Machine-learning estimates, not calculations

| Formula | Case | Method | Remark | Transition level above valence band (+3/+2) [eV] |
|---|---|---|---|---|
| monoclinic HfO₂ | K interstitial paired with a vanadium interstitial | ML-estimated HSE06 | shallow levels aren't counted | 3.02 |